| Compound | Space group | System | Functional | Remark | Result |
|---|---|---|---|---|---|
| Co₆₂Zr₂₀Al₁₈ glass | - | - | ML-r²SCAN | a learned potential made the glass | mean bond length 2.693 Å |
| orthorhombic MgCrO₄ (magnesium chromate) | Cmmm | at 300 K | ML-r²SCAN | - | median lifetime (heat carriers) 2.97 ps |
| rhombohedral Mg₂Fe₄Ge₂Ru₂Pb | R3m | - | ML-r²SCAN | - | sunlight absorbed by an opaque piece 43.9 % |
| monoclinic C₂₈H₂₆F₂O₄Ti | Pc | - | ML-r2SCAN+rVV10 shifted to the HSE06 gap | - | birefringence at 589 nm 0.205 |
| monoclinic CaHgTe₂ | Cm | - | ML-r2SCAN+rVV10 and r2SCAN | - | largest clamped film e31f 0.40 C/m² |
| wurtz-stannite CdCu₂SiSe₄ | - | copper-site magnesium (Mg_Cu), in the growth that favours it most | ML-r2SCAN with HSE06 band edges | further charges may be stable | formation energy with Fermi level at valence band top (charge +1) -0.11 eV |
| triclinic WTlH₂Cl₈ | P-1 | - | ML-r2SCAN+U+rVV10 shifted to the HSE06 gap | - | onset of direct absorption at 1 per μm 1.98 eV |
| monoclinic Ni₆Zn₉Mn₆Se₂O₃₆ | C2/m | at 300 K | ML-r2SCAN+U | - | lattice thermal conductivity in 100 nm grains 4.26 W/(m K) |
| rhombohedral Bi₆Sn₄Zr₅ | R3 | - | ML-r²SCAN | - | resistivity times mean free path along best axis 25.8 ×10⁻¹⁶ Ω m² |
| cubic HfN(100) deposited on trigonal SiO₂(01-11), fit 2 | - | - | ML-r2SCAN+rVV10 | - | shortest distance across 1.99 Å |
| rhombohedral SrBaTeS | R3m | - | ML-r2SCAN+rVV10 | - | predicted least direct gap slope with log volume 2.10 eV |
| tetragonal BiNdO₂Br₂ | P4mm | - | ML-HSE | - | density 7.07 g/cm³ |
| (001) monoclinic Co₃V₂O₈ surface | P2₁/c | - | ML-r2SCAN+U | - | filled surface states above valence top 0.181 eV |
| BiCd2SbO6 | P21 | - | ML-r2SCAN with spin–orbit coupling | - | conduction spin splitting 6.2 meV |
| triclinic Au₃LuFr₉F₂₁ | P1 | - | ML-r²SCAN | - | electron density of states mass 13.2 m_e |
| monoclinic TaInSr₂O₆ | C2/m | - | ML-r²SCAN | - | predicted least direct gap 4.81 eV |
| amorphous Ge₅₂Sb₁₉As₃Te₂₆ | - | - | ML-r2SCAN+rVV10 | a learned potential made the glass | mean bond length 2.636 Å |
| tetragonal GaRuAg₂ | P4/mmm | - | ML-r²SCAN | - | rms Fermi velocity 5.73 ×10⁵ m/s |
| TiTaCo3Ga | P3m1 | - | ML-r²SCAN | - | mean sound speed 3.45 km/s |
| trigonal Be₂VP₂O₈ | P-3 | - | ML-HSE | - | predicted least direct gap 4.67 eV |
| orthorhombic Pt₂Ni₇Cu₁₀Ga₃Tb₆ | Amm2 | - | ML-r²SCAN | - | absorption of a small sphere in water (400 to 700 nm) 18.1 μm²/μm³ |
| tetragonal Pt₄Mn₃O | I4/mmm | - | ML-r²SCAN | - | states at Fermi level 0.306 per eV per atom |
| cubic Pt₂Pd₁₂Ir₃Zn₁₈Al₅ | Pm-3 | - | ML-r²SCAN | - | states at Fermi level with spin-orbit coupling 0.265 per eV per atom |
| (001) orthorhombic Ta₂CdSrO₇ surface | Pnma | - | ML-r²SCAN | - | predicted gap at face 3.04 eV |